Estimates from a network trained on simulations for real and hypothetical materials (not calculations):

## Fe3RhGa (20-1) surface [Cm, #8]
ML-r²SCAN results
surface energy γ: 2.01 J/m2

## Si(001) covered by Hf5Si3, with Sr segregation
ML-r²SCAN with HSE06 band edges results
remark: this method failed a lab check
electron barrier height: 0.23 eV

## Cs3RbPb2Si2 [I-4c2, #120]
ML-r²SCAN results
effective mass of a hole (m*h): 1.85 mₑ

## SrCr2Sn2Au2O11 [P21/c]
ML-r²SCAN results
effective mass of a hole (m*h): 6.1 mₑ

## indium [I4/mmm, #139], dilute Ru solute
ML-r²SCAN results
heat of solution with respect to the pure elemental solute: 1.27 eV

## Zn2(Se2O5)(SeO3) [P-1, #2], chlorine dopant on an oxygen site
ML-DD-RSH-CAM results
remark: further charges may be stable
(0/-1) acceptor level above the valence band: 4.23 eV

## MgVO3 [Cmcm, #63]
ML-r²SCAN+U results
remark: without LO-TO splitting
maximum zone-center phonon frequency (no LO-TO splitting): 1011 cm^-1

## Al2Ni15B6As [Fmmm]
ML-r²SCAN results
shear modulus: 83 GPa

## RaYAgSe2S [Cmcm]
ML-r²SCAN+rVV10 results
remark: without LO-TO splitting
maximum zone-center phonon frequency (no LO-TO splitting): 255 cm^-1

## Sn16O31 [Fmm2, #42], fluorine dopant on an oxygen site, optimal growth conditions for forming the defect
ML-r²SCAN with HSE06 band edges results
remark: further charges may be stable
formation energy with the Fermi level at midgap: -1.11 eV

## barium antimonate [P-31m, #162]
ML-r²SCAN results
static dielectric constant ε0: 9.3

## Y5PdAl4 [P4/mmm]
ML-r²SCAN results
predicted band-gap energy: 0.00 eV

## ScFe2Al10 [Cmcm, #63]
ML-r²SCAN results
ωp: 1.91 eV

## Pt3Al on amorphous SiO2
ML-r²SCAN results
remark: a learned potential made the glass
rigid work of separation: 0.49 J/m2

## TlAgHgTe2 (001) surface [C2/m, #12], from the bulk band edges
ML-r²SCAN+rVV10 results
ionization energy: 4.34 eV

## LaInO3–Y0.5Bi0.5Al0.25Sc0.75O3 heterointerface on a (001) Sr0.5Pb0.5TiO3 substrate
an ML model of a dielectric-dependent hybrid+SOC results
remark: this method failed a lab check
ΔEc (second layer relative to the first layer): -0.18 eV

## Ba2LaRuO6 [Fm-3m]
ML-r²SCAN results
me*: 0.84 mₑ

## film of crystalline W3LuN4 on a-HfO2
ML-r²SCAN results
remark: a learned potential made the glass; this method failed a lab check
metal gate effective work function: 4.20 eV

## La2RhIr3Ge4 [P-4m2, #115]
ML-r²SCAN results
ωp: 3.74 eV

## CuZn(110) on KCl(110) (rock salt structure)
ML-r²SCAN+rVV10 results
remark: this method failed a lab check
work of separation W_sep: 0.35 J/m2

## Ag2HgSnTeS3 [Cm, #8]
ML-G0W0 with spin-orbit coupling results
predicted band-gap energy: 0.58 eV

## K3BrF2 [C2/c, #15]
ML-r²SCAN+rVV10 results
formation energy per atom: -2.63 eV per atom

## LuRhAl4 [I4/mmm]
ML-r²SCAN results
plasma energy ħω_p (r2SCAN): 4.49 eV

## non-crystalline La0.38B0.37Si0.25Ox
ML-r²SCAN+rVV10 results
remark: a learned potential made the glass
density (d): 4.23 g/cm³